Rough figures, taken from calculations and perturbed at random

β-Ga2O3, Mg-on-Ga substitution and Mg occupying one Ga site on neighbouring sites | approximate HSE06 | equilibrium binding energy at the conduction band's bottom -0.56 eV
monoclinic HfO2, nearest-neighbour configuration of one Sr atom in place of a host Hf atom and Ba at a site normally held by Hf | approximate HSE06 (remark: the host may rearrange around Ba_Hf–Sr_Hf(0); the host may rearrange around Ba_Hf(+1); a lower state of Ba_Hf(+1) may be missing; the host may rearrange around Sr_Hf(+2)) | binding energy with the Fermi level at the host's own trapped hole's level 0.67 eV
HfZrO4 [Pc], C_O-W_Hf pair, an ordered alloy | approximate HSE06 | fixed-charge binding energy for C_O(-2) + W_Hf(0) → C_O–W_Hf(-2) 0.5 eV
GeO2 [P3121], Ti(i) in charge state +4, α-quartz | approximate r2SCAN | activation energy for migration (along [0 0 1]) 0.87 eV
quartz (SiO2) [P3221], Sn substituting for Si next to interstitial K | approximate HSE06 | pair binding energy (Sn_Si(0) + K_i(+1) → Sn_Si–K_i(+1)) 0.14 eV
C-type Sc2O3, fluorine in place of one oxygen atom paired with a fluorine atom occupying an oxygen site | approximate HSE06 | thermodynamic 0/-1 level above the valence band 5.02 eV
zinc-blende BAs, Na on interstitial sites in the +1 charge state | approximate r2SCAN | migration barrier (in all three dimensions) 1.81 eV
hafnon (HfSiO4), nearest-neighbour pair of substitutional F on the O site and B substituting for Si | approximate HSE06 | +1/0 charge-state transition energy above the VBM 0.25 eV
zinc-blende GaAs, S at an As site next to Zn in place of one Ga atom | approximate HSE06 | complex binding energy with E_F at the valence band's top 0.31 eV
Si2N2O [Cmc21], F on O's site next to interstitial H | approximate HSE06 (remark: the host may rearrange around F_O–H_i(0)) | transition level above valence band (+2/0) 1.84 eV
wurtzite AlN, Zr_int^+2 | approximate HSE06 | migration barrier (within the (0 0 1) plane) 1.99 eV
tetragonal SrTiO3, first-neighbour pair formed by F on the O sublattice and the V_Ti defect | approximate HSE06 (remark: sensitive to the host's soft mode; the perfect host can distort, which the reference lacks; the host may rearrange around F_O–v_Ti(+1); F_O–v_Ti can rearrange into a lower defect; the host may rearrange around v_Ti(0); v_Ti can rearrange into a lower defect) | binding energy (positive if they attract) (F_O(+1) + v_Ti(0) → F_O–v_Ti(+1)) 0.67 eV
diamond cubic Si [Fd-3m], one As atom in place of a host Si atom next to Sn at a site normally held by Si | approximate HSE06 | binding energy with pair and constituents neutral -0.1 eV
A-La2O3, Ge-on-La substitution adjacent to Al on the La sublattice | approximate HSE06 | stabilization energy of the pair in Al_La(0) + Ge_La(+1) → Al_La–Ge_La(+1) -0.59 eV
wurtzite ZnO, complex of Ag substituting for Zn and a vacant O site | approximate HSE06 | binding energy with pair and constituents neutral 2.01 eV
cubic diamond (C), nearest-neighbor pair of Sn on the C site and Al substituting for C | approximate HSE06 | +1/0 charge-state transition energy above the VBM 3.48 eV
h-BN [P63/mmc], nearest-neighbour pair of a vacant B site and C occupying one N site | approximate HSE06 (remark: C_N–v_B(+2) can rearrange into a lower defect; C_N–v_B can rearrange into a lower defect; v_B can rearrange into a lower defect) | complex binding energy, C_N(+1) + v_B(0) + h⁺ → C_N–v_B(+2) 7.51 eV
wurtzite GaN, nearest-neighbour configuration of the O-on-N substitution and In on the Ga sublattice | approximate HSE06 | binding energy (positive if they attract) (In_Ga(0) + O_N(+1) → In_Ga–O_N(+1)) 0.01 eV
2H-WS2, Re_W substitution beside Cl at a S site | approximate HSE06 | +1/0 thermodynamic level below the CBM 1.02 eV
monoclinic ZrO2, Nb occupying one Zr site with the Ge_Zr substitutional defect as its nearest neighbour | approximate HSE06 | position of the +1/-1 level above the VBM 3.61 eV
α-Al2O3 [R-3c], one Ca atom in place of a host Al atom adjacent to Ga occupying one Al site | approximate HSE06 | complex binding energy for total charge 0 -0.04 eV
alpha-SnO [P4/nmm], complex of a single N atom replacing O and Y at a site normally held by Sn at nearest-neighbour separation | approximate HSE06 (remark: N_O–Y_Sn(0) has rearranged away from the named sites) | binding energy (Fermi level at the valence band's top) 0.28 eV
TaC [Fm-3m], Mo(Ta) diffusing via V(Ta), rock-salt | approximate r2SCAN (remark: The lowest form has the vacancy as far from the guest as the definition allows, so they may repel, and be kept together only by the definition) | energy barrier for diffusion (excluding formation) (in all three dimensions) 4.94 eV
WSe2, interstitial Fe atom in the +1 charge state, bulk 2H, unpaired electrons: 3 | approximate r2SCAN | migration barrier (within the (0 0 1) plane) 0.38 eV
bixbyite In2O3 [Ia-3], complex of a Mo_In substitution and Zn in place of one In atom | approximate HSE06 | charge-conserving binding energy for Mo_In(+2) + Zn_In(-1) → Mo_In–Zn_In(+1) 1.1 eV
zircon, ZrSiO4, F_O-V_O pair | approximate HSE06 | binding energy (positive if they attract) (between neutral defects) 0.75 eV
rock-salt MgO, Al on Mg's site next to Sc on Mg's site | approximate HSE06 | energy released by the reaction Al_Mg(+1) + Sc_Mg(+1) → Al_Mg–Sc_Mg(+2) -0.44 eV
4H-silicon carbide, pair made of B at the Si position and vanadium at the Si position | approximate HSE06 hybrid DFT | E(-/2-) - E_VBM 2.58 eV
wurtzite BeO [P63mc], extra H atom between lattice sites paired with the F-on-O substitution at nearest-neighbour distance | approximate HSE06 | stabilization energy of the pair in F_O(+1) + H_i(-1) → F_O–H_i(0) 1.28 eV